Rough figures, taken from calculations and perturbed at random

At the approximate HSE06 level, the V_O defect adjacent to N on the O sublattice in sinoite (Si2N2O) shows a 0/-1 charge-state transition energy above the VBM of 2.48 eV. According to approximate HSE06, substitutional fluorine on the oxygen sublattice in bixbyite Sc2O3 has a location of ε(+1/0) above the valence band edge of 5.04 eV. According to approximate HSE06, an empty O lattice site as a nearest neighbour of the O vacancy in crystalline InGaZnO4, with Ga and Zn ordered in rows has a binding energy (positive if they attract) (between neutral defects) of 0.01 eV. At the approximate HSE06 level, the first-neighbour pair formed by the Ti-on-In substitution and a vacancy left by a missing In atom in bixbyite In2O3 (Ia-3) (remark: the host may rearrange around Ti_In–v_In(+2); the host may rearrange around Ti_In–v_In(+1)) shows a +2/+1 ionization level above the VBM of 0.48 eV. According to approximate HSE06, Cu on interstitial sites [+1] in monoclinic ZrO2 has a migration energy (within the (1 0 0) plane) of 1.82 eV. At the approximate r2SCAN level, Ti migration by the vacancy mechanism in AlAs (F-43m) (zinc-blende, on Al's site, paired with a vacancy of Al, charge -2) shows a migration barrier (in all three dimensions) of 1.64 eV. According to approximate HSE06, O_F with a neighbouring V_F carrying total charge 0 in YF3 (orthorhombic) has a long-range migration barrier (in all three dimensions) of 0.47 eV. At the approximate HSE06 level, a complex of Al in place of one Zn atom and a Li_Zn substitution in zincite (ZnO) (remark: a level of Li_Zn(0) may be missing; Li_Zn probably holds its hole too weakly here) shows a complex binding energy with E_F at the valence band's top of 0.28 eV. According to approximate HSE06, substitutional N on the O site paired with Zn occupying one Al site at nearest-neighbour distance in α-Al2O3 (R-3c) has a fixed-charge binding energy (q = 0) of 1.33 eV. At the approximate HSE06 level, Hf on Si's site next to Mg on Si's site in β-Si3N4 shows a defect-pair binding energy for Hf_Si(0) + Mg_Si(-2) → Hf_Si–Mg_Si(-2) of 0.11 eV. At the approximate r2SCAN level, S on O moving with a neighbouring V_O [+2] in Y2O3 (Ia-3) (bixbyite) shows a hopping barrier for long-range diffusion (in all three dimensions) of 2.8 eV. According to approximate HSE06, the 1NN complex of a single Y atom replacing Zr with N at a site normally held by O in zircon (ZrSiO4) has a position of the -1/-2 level above the VBM of 3.09 eV. At the approximate HSE06 level, substitutional Be on the Al site immediately neighbouring a single H interstitial in wurtzite AlN shows a Fermi-level-dependent binding energy at mid-gap of 2.33 eV. At the approximate HSE06 level, Cl occupying one O site in the first coordination shell of the H interstitial in β-Ga2O3 (C2/m) shows a charge-conserving binding energy for Cl_O(+1) + H_i(+1) → Cl_O–H_i(+2) of 0.22 eV. At the approximate HSE06 level, a nearest-neighbor pair of In replacing a Sn atom and substitutional F on the O sublattice in romarchite (SnO) shows a binding energy when E_F lies at the valence band's top of 0.1 eV. According to approximate r2SCAN, the +4 state of interstitial Ge in rutile TiO2 (remark: The test that the top is a first-order saddle didn't settle) has a hopping barrier for long-range diffusion (along [0 0 1]) of 0.33 eV.